These calculated values have been blurred a little, so none is exact.

The short answer is that the approximate HSE06 E$_{m}$ along [0 0 1] for cobalt hopping between interstitial positions in orthorhombic disilicon dinitride oxide (q=+1, unpaired electrons: 2) is 0.14 eV.
The approximate HSE06 migration energy barrier E$_{m}$ parallel to the (0 0 1) plane for phosphorus hopping between interstitial positions in 4H-silicon carbide (q=+3) is 1.3 eV.
For indium hopping between interstitial positions in zinc-blende aluminum arsenide (q=+3), the approximate HSE06 barrier to long-range migration in three dimensions is 1.8 eV.
Next is lithium hopping between interstitial positions in zinc-blende gallium antimonide (q=+1), where approximate HSE06 puts the barrier to long-range migration in three dimensions at 0.0 eV.
Checked the approximate r2SCAN barrier to long-range migration in three dimensions for Se migration by the vacancy mechanism in C (Fd-3m, diamond-cubic, on C's site, paired with a vacancy of C, charge 0) (remark: r2SCAN's barrier changed by +0.40 eV from the smaller supercell to the larger, so it may not be converged in the cell's size; The program warned of excitonic_instability at the lowest form or on the highest hop, so an electronic state may not be the lowest; At the highest saddle the closed shell isn't the lowest electronic state) and got about 8.8 eV.
System: migration of the In$_{Ti}$–Va$_{Ti}$ pair in rock-salt titanium carbide (remark: The search reached its limit of time before it had tried every likely hop, so a lower path is likelier than usual; The C atoms round a vacancy of Ti can bond to each other in many ways, of which a search meets only some); functional: approximate r2SCAN; barrier to long-range migration in three dimensions: about 5.58 eV.
The approximate HSE06 number for the barrier to long-range migration in three dimensions of migration of the Te$_{As}$–Va$_{As}$ pair in zinc-blende aluminum arsenide (q=+2) (remark: The guest and the vacancy have formal charges of one sign, so they may repel, and be kept together only by the definition) is 2.8 eV.
Approximate HSE06 predicts the migration energy barrier E$_{m}$ parallel to the (0 0 1) plane for zinc hopping between interstitial positions in bulk 2H-tungsten diselenide (q=0) to be 1.45 eV.
For the barrier to long-range migration in three dimensions for migration of the La$_{B}$–Va$_{B}$ pair in zinc-blende boron arsenide (q=-3), the approximate r2SCAN value is about 3.17 eV.
With the approximate r2SCAN functional, the barrier to long-range migration in three dimensions for migration of the Ni$_{W}$–Va$_{W}$ pair in bcc tungsten works out to about 2.04 eV.
For the barrier to long-range migration in three dimensions of migration of the Cu$_{Rh}$–Va$_{Rh}$ pair in fcc rhodium, approximate r2SCAN yields about 2.06 eV.
Next is titanium hopping between interstitial positions in bixbyite yttrium oxide (q=+2, unpaired electrons: 2), where approximate HSE06 puts the barrier to long-range migration in three dimensions at about 2.22 eV.
System: aluminum hopping between interstitial positions in zinc-blende indium phosphide (q=+1); functional: approximate r2SCAN; barrier to long-range migration in three dimensions: about 0.8 eV.
What does approximate HSE06 give for the migration energy barrier E$_{m}$ parallel to the (0 0 1) plane of migration of the O$_{Si}$–Va$_{Si}$ pair in 4H-silicon carbide (q=0, unpaired electrons: 2) (remark: In r2SCAN the search met a form with two or more host atoms on other elements' sites, 5.6 eV under the path's top; The r2SCAN search in 96 sites also met a path whose top is at only about 6.6 eV; If the spin changes on the way, to 0 unpaired electrons, the barrier in r2SCAN could be as low as 5.44 eV; If the spin changes on the way, to 0 unpaired electrons, the barrier in HSE06 could be as low as 5.82 eV, or lower if opposite spins part; In r2SCAN, in the smaller cell, this record's own spin lies at only 6.23 eV at the highest saddle of the path with 0 unpaired electrons)? about 6.93 eV.
With exchange and correlation described by approximate HSE06, the barrier to long-range migration in three dimensions for potassium hopping between interstitial positions in zinc-blende gallium antimonide (q=+1) is about 1.49 eV.
